{"compound": "H6K4Mg5N2Sc", "space_group": "R-3m", "method": "ML-r2SCAN", "bulk modulus [GPa]": 26}
{"compound": "Ag2Au6Nd6V", "space_group": "P4/mbm", "method": "ML-r2SCAN", "bulk modulus [GPa]": 78}
{"compound": "Ag3Co3Ga3La2Sc2", "space_group": "P63/mmc", "method": "ML-r2SCAN", "bulk modulus [GPa]": 80}
{"compound": "Au4GaY2Sb", "space_group": "I4/mmm", "method": "ML-r2SCAN", "bulk modulus [GPa]": 97}
{"compound": "CaFeGeSr", "space_group": "R3m", "method": "ML-r2SCAN+rVV10", "bulk modulus [GPa]": 27}
{"compound": "Cl2Cs2F4Te", "space_group": "C2/c", "method": "ML-r2SCAN", "bulk modulus [GPa]": 14}
{"compound": "Zn10Si3", "space_group": "P63/m", "method": "ML-r2SCAN", "bulk modulus [GPa]": 87}
{"compound": "MgS3ScTe", "space_group": "P21/m", "method": "ML-r2SCAN", "bulk modulus [GPa]": 41}